1. cubic MnB2Te4 (Fd-3m, No. 227): ML-r²SCAN+rVV10 hole eff. mass 0.6 m0